Calculated results with some random noise added

Compound; System; Theory; Binding energy associated with Al_Hf(-1) + Ta_Hf(-1) → Al_Hf–Ta_Hf(-2) [eV]
monoclinic HfO2; Ta_Hf substitutional defect next to Al occupying one Hf site; approximate HSE06; -0.6